Estimates, from a fitted model

Columns: ML-estimated modulus of rigidity [GPa]; ML-estimated thermal conductivity [W m⁻¹ K⁻¹]; ML-estimated linear thermal expansion coefficient [10⁻⁶/K]; ML-estimated θ_D [kelvin]
Sr2YbSbO6, 68 3.23 8.3 426
Fe3Al5Y2, 61 10.4 12.3 425
Rb4DySn3F13, 12.8 0.68 24.9 201
Na2Si3Ag8Hg3O14, 19.2 0.90 12.4 223
Mn$_{2.43}$Fe$_{0.47}$Sr$_{0.036}$Ca$_{0.084}$Al$_{1.98}$Si$_3$O$_{12}$, 97 4.26 5.8 726
B$_3$Y$_2$, 101 34.1 8.6 618
Ba$_{0.42}$Ni$_4$Sb$_{5.1}$Sn$_{6.9}$, 43.5 21.0 13.9 269
LuCu$_6$As$_3$O$_{12}$, 29.9 1.71 9.4 322
SiO$_4$Sb$_4$H$_{10}$, 7.1 1.63 23.5 202
Ca0.081Mg0.069Al0.95Ga0.95Fe2.925Si3O12, 78 3.11 5.8 644
MnP$_2$ (manganese phosphide), 130 13.6 9.2 709
La3Mn2V3Se12S2, 24.9 0.89 13.6 227
Ni$_2$Mo$_3$IrW$_3$O$_{16}$, 71 3.43 7.5 406
CeMg$_2$Ge$_3$Co$_2$, 53 7.0 13.8 346
Mg$_3$SiNiO$_6$, 85 4.63 10.3 719
H$_2$CdS$_2$, 9.3 2.95 13.6 203